These calculated values have been blurred a little, so none is exact

AlN (P63mc), Zn substituting Al and migrating via a Al vacancy, q = -4, wurtzite | approximate HSE06 (remark: The guest and the vacancy have formal charges of one sign, so they may repel, and be kept together only by the definition) | migration energy (within the (0 0 1) plane) 2.43 eV
fcc Cu (Fm-3m), vacancy-mediated vanadium diffusion on the Cu sublattice | approximate r²SCAN | migration barrier (in all three dimensions) 0.5 eV
tetragonal rutile SnO2, complex of substitutional In on the Sn site and substitutional F on the O site at nearest-neighbour separation | approximate HSE06 | equilibrium binding energy at the valence band's top -0.09 eV
Cu2O (Pn-3m), interstitial sodium diffusion, cuprite, charge +1 | approximate r2SCAN | migration barrier (in all three dimensions) 0.13 eV
4H-SiC, one O atom in place of a host C atom paired with an interstitial O atom at nearest-neighbour distance | approximate HSE06 | transition level above valence band (+2/0) 0.82 eV
fluorite CaF2, interstitial Pt atoms with charge +2 | approximate r2SCAN | migration barrier (in all three dimensions) 2.64 eV
cubic Y2O3 (Ia-3), Si at a site normally held by Y in the first coordination shell of a vacancy on the Y sublattice | approximate HSE06 (remark: the host may rearrange around Si_Y–v_Y(+1)) | CBM-referenced depth of ε(+1/-2) 4.07 eV
monoclinic HfO2 (P21/c), nearest-neighbour pair of one Al atom in place of a host Hf atom and a single Y atom replacing Hf | approximate HSE06 (remark: the host may rearrange around Al_Hf–Y_Hf(0); the host may rearrange around Al_Hf(+1)) | binding energy (positive if they attract) (Al_Hf(+1) + Y_Hf(-1) → Al_Hf–Y_Hf(0)) 1.48 eV
Pt (Fm-3m), Nb substituting Pt and migrating via a Pt vacancy, fcc | approximate r2SCAN (remark: The lowest form has the vacancy as far from the guest as the definition allows, so they may repel, and be kept together only by the definition) | activation energy for migration (in all three dimensions) 2 eV
zinc-blende GaP, La(Ga) diffusing via V(Ga), q = -3 | approximate HSE06 (remark: The r2SCAN search in 216 sites also met a path whose top is at only about 2.2 eV) | migration energy (in all three dimensions) 2.45 eV
α-quartz SiO2, N substituting for O paired with the N_O substitutional defect at nearest-neighbour distance | approximate HSE06 (remark: the host may rearrange around N_O–N_O(0); N_O–N_O(0) may not be converged) | transition level above valence band (+1/0) 2.67 eV
silicon, nearest-neighbor pair of an In_Si substitution and substitutional Ga on the Si sublattice | approximate HSE06 | transition level above valence band (0/-1) 0.58 eV
zinc-blende SiGe, As_Si substitutional defect as a nearest neighbour of interstitial H, an ordered alloy | approximate HSE06 (remark: As_Si–H_i can rearrange into a lower defect) | binding energy (positive if they attract) (As_Si(+1) + H_i(+1) → As_Si–H_i(+2)) -0.6 eV
wurtzite ZnO, In on Zn's site next to Si on Zn's site | approximate HSE06 | binding energy of the complex formed via In_Zn(+1) + Si_Zn(+2) → In_Zn–Si_Zn(+3) -1.2 eV
zinc-blende GaAs (F-43m), nearest-neighbor pair of Cu at a Ga site and C in place of one As atom | approximate HSE06 (remark: C_As–Cu_Ga(0) may not be converged) | 0/-1 transition level relative to the CBM (downward) 1.28 eV
bixbyite In2O3 (Ia-3), C on the O site paired with Zr substituting for In | approximate HSE06 (remark: C_O–Zr_In(+2) has rearranged away from the named sites) | reaction energy gain for C_O(+2) + Zr_In(+1) + e⁻ → C_O–Zr_In(+2) -0.22 eV
crystalline InGaZnO4, with Ga and Zn ordered in rows, F_O-Si_Ga pair | approximate HSE06 | reaction energy gain for F_O(+1) + Si_Ga(+1) → F_O–Si_Ga(+2) -0.35 eV
Hf0.5Zr0.5O2 in hafnia's polar orthorhombic form, with Hf and Zr in alternate (001) planes, interstitially diffusing Al in the +3 charge state | approximate r2SCAN | energy barrier for diffusion (excluding formation) (along [1 0 0]) 2.49 eV
diamond-cubic Ge, single N atom replacing Ge immediately neighbouring the C-on-Ge substitution | approximate HSE06 | transition level above valence band (-1/-2) 1.09 eV
ZrSiO4, Ti interstitial with charge +4, zircon-type | approximate HSE06 (remark: In r2SCAN a form with the displaced host atom further from the guest, or the host further rearranged, lies up to 0.6 eV below the lowest compact form) | energy barrier for diffusion (excluding formation) (along [0 0 1]) 0.85 eV
TiSi2 (Fddd), Cr on Ti moving with a neighbouring V_Ti, C54 | approximate r2SCAN | migration enthalpy (along [0 1 1]) 3.52 eV
hexagonal GaN, substitutional O on the N sublattice beside Fe in place of one Ga atom | approximate HSE06 | binding energy when E_F lies at mid-gap -0.03 eV
β-Ga2O3, F_O substitutional defect as a nearest neighbour of the Li-on-Ga substitution | approximate HSE06 | charge-neutral pair binding energy 4.3 eV
α-Al2O3, interstitial O and a single Si atom replacing Al on neighbouring sites | approximate HSE06 (remark: the host may rearrange around O_i(+2)) | binding energy for E_F pinned at the valence band's top -0.52 eV
zircon-type HfSiO4, nearest-neighbour configuration of a single Y atom replacing Hf and La at a site normally held by Hf | approximate HSE06 (remark: a lower state of La_Hf–Y_Hf(+1) may be missing) | fixed-charge binding energy for La_Hf(+1) + Y_Hf(0) → La_Hf–Y_Hf(+1) 0.16 eV
rutile GeO2, nearest-neighbor pair of substitutional N on the O sublattice and a N_O substitution | approximate HSE06 | position of the +3/+2 level above the VBM 1.06 eV
monoclinic ZrO2, C substituting for O paired with Ge on the Zr sublattice at nearest-neighbour distance | approximate HSE06 | binding energy when E_F lies at mid-gap 2.52 eV
2H-MoS2 (P63/mmc), missing S atom beside substitutional Nb on the Mo sublattice | approximate HSE06 | transition level above valence band (-1/-2) 1.94 eV
diamond (C), S replacing a C atom paired with a Si atom occupying a C site | approximate HSE06 | binding energy (positive if they attract) (S_C(0) + Si_C(0) → S_C–Si_C(0)) 0.33 eV
beta-Si3N4, Mg_Si substitution next to P in place of one Si atom | approximate HSE06 | pair binding energy at total charge +1 0.49 eV
CuAu-I ordered InGaAs2 (P-4m2), complex of a S_As substitution and a Si_In substitution, an ordered alloy | approximate HSE06 | binding energy (positive if they attract) (S_As(+1) + Si_In(+1) → S_As–Si_In(+2)) -1.12 eV
fcc Au, In_Au with a neighbouring V_Au | approximate r2SCAN | migration barrier (in all three dimensions) 0.63 eV